Calculated results with some random noise added

crystal & case & method & remark & result \\
\hline
monoclinic HfO2 & extra, interstitial Cu atom beside Lu substituting for Hf & approximate HSE06 & - & transition level above valence band (+1/0) 3.2 eV \\
monoclinic ZrO2 & nearest-neighbor pair of the O vacancy and substitutional C on the O sublattice & approximate HSE06 & C_O–v_O(+6) may not be converged; the host may rearrange around C_O(+4) & energy released by the reaction C_O(+4) + v_O(+2) → C_O–v_O(+6) -0.19 eV \\